Estimates only: a machine-learned model predicted what each named method would give, and no value below is a calculation or measurement. Some random noise has been added.

Evaluating the binding energy (positive if they attract) (between neutral defects) for a defect pair of substitutional nickel and substitutional nickel in Si with estimated HSE06 gives 0.4 eV.
Checked the estimated HSE06 interstitial binding energy (relative to the existing neutral cluster and a distant neutral interstitial, positive if bound) for one Mo atom in an interstitial position attached to a vacant site bordered by three Se in substitutional positions in Ge and got about 2.17 eV.
Within estimated HSE06, the total binding energy for a vacancy decorated with one C and two Ga on adjacent substitutional sites in diamond-cubic Ge (Fd-3m) (remark: all defects neutral) comes to 1.4 eV.
The association energy for neutral defects (positive means attraction) for a sodium–zinc defect pair (Na_Si–Znᵢ) in zinc-blende Si₀.₅Ge₀.₅ (ordered alloy phase), according to estimated HSE06, is 3.6 eV.
Checked the estimated HSE06 pair binding energy for neutral defects (isolated defects minus complex) for Se on Si's site next to interstitial B in zinc-blende SiGe (F-43m, an ordered alloy) and got 0.79 eV.
The predicted neutral-interstitial binding energy for the Se4V cluster in diamond-cubic Ge (Fd-3m) after capturing Al at an interstitial site, using estimated HSE06, is 1.3 eV.
For the binding energy (neutral defects, energy cost of separating the pair) for W on Si's site next to interstitial Ti in diamond cubic Si (Fd-3m), the estimated HSE06 value is 1.87 eV.
Entry for an interstitial gold atom paired with zinc substituting for germanium in zinc-blende GeSi (ordered alloy): estimated HSE06 pairing energy for neutral defects (> 0 is attractive) = 1.4 eV.
System: a vacancy decorated with three Se on adjacent substitutional sites in diamond-cubic Ge (Fd-3m) with the O_i defect attached; functional: estimated HSE06; trapping energy (energy released when the neutral cluster binds one more neutral interstitial): about 0.8 eV.
Using estimated HSE06, we find that the Eb for neutral pair from neutral constituents (energy released on pairing) for Mg replacing Si complexed with S replacing Si in zinc-blende SiGe (F-43m, ordered alloy) is 1.6 eV.
Question: For the selenium-copper pair (Se_{Si}–Cu_{i}) in diamond cubic elemental silicon, what is the Eb (isolated defects minus complex) for neutral defects in estimated HSE06? Answer: -0.3 eV.
Our estimated HSE06 estimate of the interstitial trapping energy (energy before capture minus energy after, neutral charge states throughout) for the Ru interstitial added to a vacancy whose nearest neighbours include four Sn in germanium is 1.86 eV.
Checked the estimated HSE06 E<sub>bind</sub> (positive if bound) for neutral defects for a vacancy of Ge next to Cr on Si's site in zinc-blende SiGe (F-43m, an ordered alloy) and got about 1.8 eV.
Property: pairing energy (neutral pair from neutral constituents, isolated defects minus complex); system: a pair made of a vanadium-on-germanium substitution and oxygen in an interstitial position in zinc blende Si0.5Ge0.5 (alloy in an ordered configuration); estimated HSE06 value: 1.6 eV.
